AgSr2O2Cl [P-62c, no. 190]
functional: ML-r2SCAN, quasi-harmonic to first order
average linear CTE at 300 K (r2SCAN): 13.3 ppm/K

La-Ru-Al compound La2Ru2Al [R-3, no. 148]
functional: ML-r2SCAN, quasi-harmonic to first order
average linear CTE at 300 K (r2SCAN): 9.2 ppm/K

copper manganese vanadium oxide Cu8MnV7O32 [Cm, no. 8]
functional: ML-r2SCAN, quasi-harmonic to first order
average linear CTE at 300 K (r2SCAN): 7.4 ppm/K

Ca-Pd-Ga compound Ca3Pd2Ga9 [Immm, no. 71]
functional: ML-r2SCAN, quasi-harmonic to first order
average linear CTE at 300 K (r2SCAN): 16.8 ppm/K

Hf-Cr-Cu compound HfCrCu2 [P4mm, no. 99]
functional: ML-r2SCAN, quasi-harmonic to first order
average linear CTE at 300 K (r2SCAN): 12.0 ppm/K

lithium calcium magnesium oxide Li2Ca7Mg7O15 [P6_3/mmc, no. 194]
functional: ML-r2SCAN, quasi-harmonic to first order
average linear CTE at 300 K (r2SCAN): 11.7 ppm/K

radium strontium magnesium telluride Ra6Sr5Mg9Te20 [Aea2, no. 41]
functional: ML-r2SCAN+rVV10
direction-averaged coefficient of linear thermal expansion (CLTE) at 300 K: 13.6 ppm/K

vanadium fluoride V5F6 [Cmmm, no. 65]
functional: ML-r²SCAN
direction-averaged coefficient of linear thermal expansion (CLTE) at 300 K: 13.4 ppm/K

HoLiGeO4 [Pnma, no. 62]
functional: ML-r2SCAN, quasi-harmonic to first order
average linear CTE at 300 K (r2SCAN): 11.9 ppm/K

GaLi5Se3S [R-3, no. 148]
functional: ML-r2SCAN, quasi-harmonic to first order
average linear CTE at 300 K (r2SCAN): 22.3 ppm/K

scandium gallium telluride ScGaTe3 [R3m, no. 160]
functional: ML-r2SCAN+rVV10, quasi-harmonic to first order
average linear CTE at 300 K (r2SCAN): 10.0 ppm/K

Ti-In-Cu-Sn compound Ti3InCu3Sn [Fmmm, no. 69]
functional: ML-r2SCAN, quasi-harmonic to first order
average linear CTE at 300 K (r2SCAN): 12.8 ppm/K

distrontium cuprate [Immm, no. 71]
functional: ML-r²SCAN
direction-averaged coefficient of linear thermal expansion (CLTE) at 300 K: 12.3 ppm/K

calcium cobalt arsenide Ca2Co3As3 [Immm, no. 71]
functional: ML-r2SCAN, quasi-harmonic to first order
average linear CTE at 300 K (r2SCAN): 13.8 ppm/K

Sr-Ca-Pd compound Sr5Ca5Pd7 [Immm, no. 71]
functional: ML-r²SCAN
direction-averaged coefficient of linear thermal expansion (CLTE) at 300 K: 16.0 ppm/K

LaCaP2O9 [P2_1/c, no. 14]
functional: ML-r²SCAN
direction-averaged coefficient of linear thermal expansion (CLTE) at 300 K: 9.6 ppm/K